{"compound": "C22H22N6O4", "space_group": "P-1, #2", "system": "O vacancy diffusion, ion charge: -2, path: the easiest", "method": "ML-r2SCAN on a learned potential's paths", "diffusion barrier [eV]": 1.10}